Estimates from a network trained on simulations for materials that may not exist:

Calculations on Ba4As2Se in Cc, No. 9 with ML-r2SCAN yield an incompressibility of 33.0 GPa.
Calculations on Cu5SiPPd4 in P4mm, No. 99 with ML-r2SCAN yield a predicted band gap of 0.00 eV.
Calculations on N on Te's site in MgZnTe2 in P3m1 (in the growth that favours it most) with ML-r2SCAN+rVV10 with HSE06 band edges (remark: further charges may be stable) yield a formation energy with the Fermi level at midgap of 1.34 eV.
Calculations on Ba3Ca3Zn8 in Immm, No. 71 with ML-r2SCAN yield a G of 11.3 GPa.
Calculations on orthorhombic ReF6 with ML-r2SCAN yield a κL (avg., isotopically pure, 300 K, r2SCAN-BTE) of 0.83 W/m-K.
Calculations on AgFe on Al2O3 with ML-r2SCAN (remark: a learned potential made the glass) yield a work of adhesion Wad for rigid separation of 0.50 J/m^2.
With ML-r2SCAN, quasi-harmonic to first order, we obtain for Si16O31 in C2, No. 5 a r2SCAN-calculated average linear thermal expansivity at room temperature of 3.5 ppm/K.
Calculations on the (010) facet of BaMg9Ge3 in C2/m, No. 12 with ML-r2SCAN yield a work function Φ of 3.38 eV.
Calculations on CsRbK2I4 in P2/m, No. 10 with ML-r2SCAN+rVV10 yield an effective mass (holes) of 2.62 m₀.
Calculations on the (110) surface of MnCu4Al5 in P4/mmm with ML-r2SCAN yield a surface energy of 1.21 J/m^2.
Calculations on amorphous Si17As22Se61 with ML-r2SCAN with HSE06's shift (remark: a learned potential made the glass; this method failed a lab check) yield a predicted Tauc gap of 1.97 eV.
With ML-r2SCAN, we obtain for Cu3Ag in Pmmn an orientation-averaged linear expansion coefficient α(300 K) of 17.8 ppm/K.
Calculations on the (11-26) surface of AuAs3 in R-3m with ML-r2SCAN+rVV10 yield a surface energy of 0.55 J/m^2.
Calculations on TiTa2N in P4/nmm, No. 129 with ML-PBEsol + spin-orbit coupling yield a ρ(300 K) of 34.4 micro-ohm cm.
With ML-r2SCAN, we obtain for amorphous Si0.64La0.31Sr0.05O1.197N0.399 (remark: a learned potential made the glass) a ΔE_form of -2.71 eV per atom.
With ML-r2SCAN, we obtain for LiRh6Te in I4/mmm an incompressibility of 181 GPa.
With ML-r2SCAN+rVV10, we obtain for LiAlCl4 in I-4, No. 82 an effective mass (holes) of 6.5 m₀.
Calculations on Pd3Pb on top of AlGaN2(000-1) with ML-r2SCAN yield an energy per unit interface area of 1.77 J/m^2.
Calculations on monolayer WSe2 on HfTe2 with ML-r2SCAN+rVV10 with HSE06 band edges (remark: this method failed a lab check) yield a Schottky barrier Φn of 1.35 eV.
With ML-RPBE, we obtain for the (1-21) facet of In3Sb(BO3)4 in P-1, No. 2 a RPBE adsorption energy of H of 0.38 eV.
Calculations on Te-site P (P_Te) in Al2GeTe in I-42d, No. 122 with an ML model of the study of a defect (r2SCAN, against HSE06's band edges) (remark: further charges may be stable) yield a defect formation energy at mid-gap under the most favorable growth conditions of 0.45 eV.
Calculations on Ce3TiSb5 in P63/mcm with ML-r2SCAN+rVV10 yield a predicted band gap of 0.00 eV.
Calculations on Sr3LaMnO8 in P-1, No. 2 (at 300 kelvin) with ML-r2SCAN yield a phonon thermal conductivity of the isotopically pure crystal of 1.64 W/m-K.
With ML-r2SCAN, we obtain for crystalline SbWN2 on amorphous HfSiO4 (remark: a learned potential made the glass; this method failed a lab check) an effective metal work function of 4.60 eV.
With ML-r2SCAN, we obtain for CoNb on HfO2, interfacial oxygen 7 nm⁻² (remark: a learned potential made the glass) a work of adhesion Wad for rigid separation of 3.04 J/m^2.
Calculations on Ba3SnCl2 in Immm, No. 71 with ML-HSE06 yield a predicted band gap of 0.00 eV.
With ML-r2SCAN+rVV10, we obtain for Cs5AsP4S12 in P4_2/m, No. 84 (temperature: 300) a κL (avg., isotopically pure, 300 K, r2SCAN-BTE) of 0.39 W/m-K.
Calculations on amorphous As30Se70 with ML-r2SCAN+D3 (remark: a learned potential made the glass) yield a ΔE_form of 0.01 eV per atom.
Calculations on the (001) facet of Li3AlP2 in I-42d, No. 122 with ML-r2SCAN yield an ionization potential (IP) of 3.90 eV.
Calculations on the (100) facet of Ga2Sr in Pnma, No. 62 with ML-RPBE yield a RPBE-calculated adsorption energy E_ads for COOH of -1.25 eV.
With ML-r2SCAN+rVV10, we obtain for amorphous Sn58Ga30In12 oxide (remark: a learned potential made the glass) a density (d) of 6.33 g/cm³.
Calculations on Au(111) (Fm-3m)/GdInO3(10-10) (P6_3cm) with ML-r2SCAN+rVV10 with HSE06 band edges (remark: this method failed a lab check; 4f levels left out) yield a Schottky barrier Φn of 1.36 eV.